Surrogate-model predictions

estimated r2SCAN+rVV10 gives rhombohedral Y2C(0001) on hexagonal Tm(0001) a work of separation of 2.2 J/m2.

estimated r2SCAN+rVV10 predicts that I41md NbAs(001) on Fm-3m Ir(111) has a work of separation of 5.9 J/m2.

estimated r2SCAN+rVV10 gives Rh(111) on TaN-ended TaN(11−21) (ε-TaN structure) (remark: this method has passed no lab check, and failed one on pairs that react) a work of separation of 4.1 J/m2.

estimated r2SCAN+rVV10 predicts that P63/mcm Ti5Si3(10-10) on Pnma Ni2Si(001) has a work of separation of 4.7 J/m2.

estimated r2SCAN+rVV10 predicts that tetragonal WSi2(110) on cubic CdTe(111)A (remark: this method failed a lab check: work of separation) has a work of separation of 1.3 J/m2.

estimated r2SCAN+rVV10 predicts that cubic Rb2TeCl6(111) on tetragonal CaCrO4(100) has a work of separation of 0.4 J/m2.

estimated r2SCAN+rVV10 gives trigonal ZrTe2(0001) on cubic ScAl3(100) a work of separation of 0.8 J/m2.

estimated r2SCAN+rVV10 gives tetragonal CdAs2(100) on trigonal SiO2(10-10) a work of separation of 1.3 J/m2.

estimated r2SCAN+rVV10 gives cubic Ir(110) on monoclinic NbAs2(001) a work of separation of 4.4 J/m2.

estimated r2SCAN+rVV10 gives orthorhombic Te2SO7(110) on orthorhombic Sn2S3(001) a work of separation of 0.3 J/m2.

estimated r2SCAN+rVV10 predicts that Ag(111) on WO3(001) (monoclinic tungsten trioxide structure) (remark: this method failed a lab check: a work of adhesion's change between two substrates) has a work of separation of 0.7 J/m2.

estimated r2SCAN+rVV10 gives Pm-3m LaB6(111) on Fm-3m Ag(111) a work of separation of 1.6 J/m2.

estimated r2SCAN+rVV10 predicts that hexagonal AuSn(10-11) on trigonal BeF2(10-11) (remark: this method failed a lab check: work of separation) has a work of separation of 0.5 J/m2.

estimated r2SCAN+rVV10 gives P-3m1 CaI2(0001) on I-42d MgGeP2(110) a work of separation of 0.2 J/m2.

estimated r2SCAN+rVV10 gives rhombohedral NaNO3(0001) on rhombohedral InF3(0001) a work of separation of 0.4 J/m2.

estimated r2SCAN+rVV10 predicts that orthorhombic Cu2SnTe3(101) on hexagonal Pd2Si(0001) has a work of separation of 1.5 J/m2.